Surrogate-model predictions

## Ce(111) on a LiCl(001) (rock salt type) substrate
ML-r2SCAN+rVV10 results
remark: this method failed a lab check: a work of adhesion's change between two substrates
interfacial cleavage energy: 0.49 J m⁻²

## orthorhombic BaZnF4(010)/tetragonal Pb2ZrTiO6(100) [perovskite (110)] junction
ML-r2SCAN+rVV10 results
work of separation (WoS): 0.84 J m⁻²

## hexagonal TaB2(10-12)/marcasite-type CuSe2(101) junction
ML-r2SCAN+rVV10 results
work of separation (WoS): 2.89 J m⁻²

## tetragonal W2B(211)/cubic Pd3Sn(100) junction
ML-r2SCAN+rVV10 results
work of separation (WoS): 4.33 J m⁻²

## pyrite-type PdAs2(100)/fluorite-type HgF2(100) junction
ML-r2SCAN+rVV10 results
remark: this method failed a lab check: work of separation
work of separation (WoS): 1.61 J m⁻²

## P4/mmm NbRu(110) on Cmcm YGe(111)
ML-r2SCAN+rVV10 results
work of separation (WoS): 3.07 J m⁻²

## orthorhombic Pt3Ge2(001)/rhombohedral SbI3(0001) junction
ML-r2SCAN+rVV10 results
remark: this method failed a lab check: work of separation
work of separation (WoS): 0.36 J m⁻²

## perovskite Ti3AlC(110)/rhombohedral B6P(01-12) junction
ML-r2SCAN+rVV10 results
remark: this method failed a lab check: work of separation
work of separation (WoS): 4 J m⁻²